Output of a DFT surrogate for possibly hypothetical materials (not simulated directly):

* tetragonal K2TlVTe4 (space group I-42m), vacant K site: ML-r2SCAN with HSE06 band edges (remark: further charges may be stable) transition level above valence band (0/-1) 0.13 eV
* triclinic (SF6)(F2) (space group P-1), interstitial F: ML-hybrid DFT (HSE06) (remark: further charges may be stable) transition level above valence band (0/-1) 3.06 eV
* Mg4ZrN4 (space group P-1), Sc on Zr's site: ML-r2SCAN with HSE06 band edges (remark: further charges may be stable) transition level above valence band (0/-1) 0.75 eV
* monoclinic SrY2Si2S8 (space group C2/c), vacant S site: ML-r2SCAN+rVV10 with HSE06 band edges (remark: further charges may be stable) transition level above valence band (0/-1) 3.26 eV